Machine-learning estimates, not calculations

formula	theory	remark	ideal work of separation (W_sep) [J/m^2]
LaZn(110) [Pm-3m] deposited on Ge2ON2(110) [Cmc21]	ML-predicted r²SCAN+rVV10	this method failed a lab check: work of separation	3.3
ThSe2(101) [Pnma] deposited on LaYO3(001) [Pnma]	ML-predicted r²SCAN+rVV10	-	1.2
RbAlF4(100) [P4/mbm] deposited on B6As(01-12) [R-3m]	ML-predicted r²SCAN+rVV10	-	0.9
ZrSiS(001) [P4/nmm] deposited on CoGe(100) [C2/m]	ML-predicted r²SCAN+rVV10	-	1
ScPt3(100) [Pm-3m] deposited on NiB(111) [Cmcm]	ML-predicted r²SCAN+rVV10	-	3.8
Pm-3n V3Sb(111) on R-3m BaSiF6(11-20)	ML-predicted r²SCAN+rVV10	this method failed a lab check: work of separation	0.7
Cu(111) [Fm-3m] deposited on NbGa3(112) [I4/mmm]	ML-predicted r²SCAN+rVV10	-	2.9
Pnma Pd3B(010) on Pm-3m ErMg(110)	ML-predicted r²SCAN+rVV10	-	3.6
Ru(10-11) [P63/mmc] deposited on K2S(111) [Fm-3m]	ML-predicted r²SCAN+rVV10	this method failed a lab check: work of separation	0.7
V2MoO8(010) [Cmm2] deposited on ZrGeTe4(010) [Cmc21]	ML-predicted r²SCAN+rVV10	-	0.5
ScPt3(110) [Pm-3m] deposited on Yb(111) [Fm-3m]	ML-predicted r²SCAN+rVV10	-	4.1
TiB(001) [Pnma] deposited on Al(110) [Fm-3m]	ML-predicted r²SCAN+rVV10	-	3.4
Pnnm RuP2(010) on Aem2 Bi2TeO5(100)	ML-predicted r²SCAN+rVV10	-	0.7
Nb4O5(100) [P42/nmc] deposited on Si3Ge(112) [P-4m2] [diamond structure (110)]	ML-predicted r²SCAN+rVV10	this method failed a lab check: work of separation	2.8
Pm-3m CoAl(110) on P41212 Ti5Si4(001)	ML-predicted r²SCAN+rVV10	-	3.3
LaRh2(111) [Fd-3m] deposited on Ni3N(0001) [P6322]	ML-predicted r²SCAN+rVV10	-	3.4
Im-3m Mo(100) on P4/mmm NbRu(101)	ML-predicted r²SCAN+rVV10	-	4.9
CrSb(0001) [P63/mmc] deposited on CaCd2Sb2(0001) [P-3m1]	ML-predicted r²SCAN+rVV10	this method failed a lab check: work of separation	1.2
Fd-3m TiW(100) [bcc (100)] on R-3m AgInO2(01-12)	ML-predicted r²SCAN+rVV10	this method failed a lab check: work of separation	3.6
TaAs(001) [I41md] deposited on KLaS2(10-11) [R-3m]	ML-predicted r²SCAN+rVV10	this method failed a lab check: work of separation	1.3